| Crystal | Space group | Theory | Transverse speed of sound [km/s] |
|---|---|---|---|
| rhombohedral CrTi2Te6 | R-3m, rhombohedral | ML-r2SCAN+rVV10 | 1.6 |
| monoclinic Zn3O2Br2 | P21/c, monoclinic | ML-r²SCAN | 1.9 |
| SnNbCuAu | P4mm | ML-r²SCAN | 1.9 |
| trigonal RhSmCu2Si2 | P-3m1, trigonal | ML-r²SCAN | 2.9 |
| tetragonal La3GaCo3Ir24Ru | P4mm, tetragonal | ML-r²SCAN | 2.4 |
| CuC2Se2O6F6 | P-1 | ML-r2SCAN+rVV10 | 1.8 |
| tetragonal Sc11Al9Co2Pd2 | I-42m, tetragonal | ML-r²SCAN | 3.6 |
| tetragonal TiRh4Zn2Ge | P4/mmm, tetragonal | ML-r²SCAN | 2.8 |